ML-r²SCAN+rVV10 gives PuPa2Cs2S6 (C2/m) an energy of formation of -1.91 eV/atom.